Values estimated by a neural network (not calculations)

Calculations on the (10-14) surface of Pd3GeO8 in R-3m (from the bulk band edges) with ML-r2SCAN yield an ionization potential of 7.4 eV.

Calculations on a dilute Mn solute in face-centered cubic Au with ML-r2SCAN yield a heat of solution from its element of -0.9 eV.

Calculations on the BaHgRbSb (111) surface in F$\bar{4}$3m, no. 216 with ML-r2SCAN+rVV10 yield an ionization potential of 2.7 eV.

With ML-r2SCAN, we obtain for amorphous SiO2/HfO2 with an oxide layer of 50% Lu and 50% U (remark: a learned potential made the glass; this method failed a lab check; the HfO2 is largely crystalline) a threshold shift of -0.10 V.

Calculations on Sr4Mn3ThO12 in R-3m with ML-r2SCAN+U yield an energy of formation of -2.9 eV per atom.

Calculations on YTe on GaP(110) with ML-r2SCAN yield an interface energy of 0.1 J/m².

With ML-HSE06, we obtain for Ca2MnPdF10 in P21 an electronic permittivity of 2.6.

With ML-HSE06+SOC, we obtain for CdSe0.9375Te0.0625/In0.9375Ga0.0625As0.8125P0.1875 on In0.125Al0.875Sb(001) (remark: this method failed a lab check) a hole barrier from the first layer into the second of -0.7 eV.